Machine-learning estimates, not calculations

When Li on Ga's site next to Sn on Ga's site in wurtzite GaN in P63mc is calculated with surrogate HSE06, the binding energy with pair and constituents neutral is 3.23 eV.
When F on O's site next to interstitial Cu in monoclinic HfO2 is calculated with surrogate HSE06, the defect-pair binding energy for F_O(+1) + Cu_i(-1) → F_O–Cu_i(0) is 0.63 eV.
When Be on Zr's site next to Sr on Zr's site in monoclinic ZrO2 in P21/c is calculated with ML-predicted HSE06, the neutral complex dissociation energy is 1.87 eV.
When one N atom in place of a host C atom and substitutional Cl on the C site on neighbouring sites in 4H-SiC is calculated with ML-predicted HSE06, the binding energy of the complex formed via Cl_C(0) + N_C(+1) → Cl_C–N_C(+1) is 0.28 eV.
When the Na_Al-Si_Al complex in α-Al2O3 is calculated with ML-estimated HSE06, the Fermi-level-dependent binding energy at mid-gap is 1.12 eV.